Estimated by a model fitted to DFT

formula, symmetry, case, functional, remark, result
c-Si, -, Pd–Fe complex (Pd(Si)–Fe(i)), estimated HSE06, shallow levels aren't counted, trap level Et − Ev (+/0) 0.46 eV
wurtzite GaN, P63mc, Cl on N's site next to interstitial Cu, ML-estimated HSE06, shallow levels aren't counted, trap level Et − Ev (3+/+) 2.04 eV
monoclinic HfO2, P21/c, Ta–Cu complex (Ta(Hf)–Cu(i)), ML-HSE06, shallow levels aren't counted, trap level Et − Ev (2+/+) 4.17 eV
monoclinic ZrO2, -, P–F complex (P(O)–F(i)), surrogate HSE06, shallow levels aren't counted, trap level Et − Ev (5+/4+) 0.88 eV
quartz (SiO2), P3221, Ag–Nb complex (Ag(Si)–Nb(Si)), ML-HSE06, shallow levels aren't counted, trap level Et − Ev (0/-) 2.67 eV
sapphire (Al2O3), -, Be–Fe complex (Be(Al)–Fe(Al)), estimated HSE06, shallow levels aren't counted, trap level Et − Ev (+/0) 1.04 eV
β-Ga2O3, C2/m, Be on Ga's site next to interstitial Na, ML-predicted HSE06, shallow levels aren't counted, trap level Et − Ev (+/0) 0.61 eV
monoclinic InGaZnO4 (indium gallium zinc oxide), P2/m, "Al–Cd complex (Al(Ga)–Cd(Ga)), ordered alloy phase", estimated HSE06, shallow levels aren't counted, trap level Et − Ev (0/-) 0.67 eV
wurtzite ZnO, P63mc, vacancy–Be complex (Va(O)–Be(i)), surrogate HSE06, shallow levels aren't counted, trap level Et − Ev (4+/2+) 0.69 eV
sinoite (Si2N2O), -, Cd–Na complex (Cd(Si)–Na(Si)), ML-HSE06, shallow levels aren't counted, trap level Et − Ev (-/2-) 2.06 eV
cubic Y2O3, Ia-3, C on O's site next to Zr on Y's site, surrogate HSE06, shallow levels aren't counted, trap level Et − Ev (+/0) 3.03 eV